Estimates, from a fitted model

For each compound: ML-estimated second-order elastic constant C44 [gigapascals]; ML-estimated coefficient of linear thermal expansion [10⁻⁶/K]; ML-estimated hardness [HV]; ML-estimated shear modulus [gigapascals]; ML-estimated melting point [K]
YRu: 37.4 10.3 227 46 1900
V0.99Ta0.01Si2: 140 9.9 1249 150 2000
Lu$_2$CdBi$_3$SbS$_7$: 23.8 12.8 173 24 1300
Tb$_2$Mo$_{0.06}$Re$_{1.94}$O$_7$: 84 6.6 1204 80 2100
S$_{0.69}$Mg$_{0.31}$: 36.6 12.8 419 36 1200
Rb$_8$PtO$_6$: 10.6 25.6 183 13 1000
Be$_{0.7}$Ni$_{0.3}$: 98 11.2 1031 90 1600
CaVAg$_3$O$_5$: 18.4 13.0 305 21 1200
LiNiF$_3$: 44.7 19.6 255 45 1300
CeSn: 27.9 14.0 218 30 1800
Zr$_2$Nb$_3$SiB$_2$: 148 7.3 1658 130 2600
SiZrMn: 109 10.5 1149 100 2000